Cs2CuCdF6 (I4/mmm) was studied in ML-r²SCAN shifted to the HSE06 gap, where its n(589 nm) equals 1.6. Within ML-r²SCAN shifted to the HSE06 gap, orthorhombic TiHo$_{2}$O$_{5}$ (Cmcm, orthorhombic) is found to have a n(589 nm) of 2.0.